Surrogate-model predictions

We ran ML-HSE06 hybrid DFT on Mn on Si's site next to Ti on Si's site in β-Si3N4 (P63/m) and found that its E_bind (> 0 is attractive) for neutral pair from neutral constituents is 0.21 eV.
We ran ML-predicted HSE06 hybrid DFT on C on Zr's site next to Si on Zr's site in HfZrO4 (Pc) (an ordered alloy) and found that its E_bind (> 0 is attractive) for neutral pair from neutral constituents is 1.11 eV.
When a P_Si-Cuᵢ pair in diamond cubic Si (#227) is calculated with estimated HSE06 hybrid DFT, the E_bind (> 0 is attractive) for (P_Si-Cuᵢ)•• from P_Si• + Cuᵢ• is -0.46 eV.
When an In_Ge-Clᵢ pair in rutile GeO₂ is calculated with estimated HSE06 hybrid DFT, the E_bind (> 0 is attractive) for neutral pair from neutral constituents is 4.13 eV.
We ran ML-HSE06 hybrid DFT on Ti on Zn's site next to interstitial N in zinc-blende ZnS (F-43m) and found that its E_bind (> 0 is attractive) for (Ti_Zn-Nᵢ)′ from Ti_Zn× + Nᵢ′ is 0.65 eV.
When Y on Zr's site next to interstitial K in monoclinic ZrO2 (P21/c) is calculated with surrogate HSE06 hybrid DFT, the E_bind (> 0 is attractive) for (Y_Zr-Kᵢ)• from Y_Zr× + Kᵢ• is 0.2 eV.
When hafnium-site phosphorus complexed with vanadium at an interstitial site in monoclinic HfO₂ is calculated with ML-estimated HSE06 hybrid DFT, the E_bind (> 0 is attractive) for (P_Hf-vanadiumᵢ)′′′′ from P_Hf′′′ + vanadiumᵢ′ is 1.76 eV.
When an In_La-Si_La pair in rhombohedral AlLaO₃ (#167) is calculated with ML-predicted HSE06 hybrid DFT, the E_bind (> 0 is attractive) for Fermi level at the conduction band minimum is 0.29 eV.
We ran surrogate HSE06 hybrid DFT on an Al_Sc-S_O pair in cubic O₃Sc₂ (#206) and found that its E_bind (> 0 is attractive) for (Al_Sc-S_O)•••• from Al_Sc× + S_O•••• is 1.61 eV.
When a Beᵢ-Hᵢ pair in c-AsB is calculated with surrogate HSE06 hybrid DFT, the E_bind (> 0 is attractive) for (Beᵢ-Hᵢ)• from Beᵢ× + Hᵢ• is 0.8 eV.
We ran estimated HSE06 hybrid DFT on a Sc_In-V_O pair in bixbyite In₂O₃ and found that its E_bind (> 0 is attractive) for Fermi level at the conduction band minimum is -0.01 eV.
When a La_Ti-Feᵢ pair in anatase (O₂Ti) is calculated with ML-estimated HSE06 hybrid DFT, the E_bind (> 0 is attractive) for Fermi level at the host's own trapped hole's level is -0.25 eV.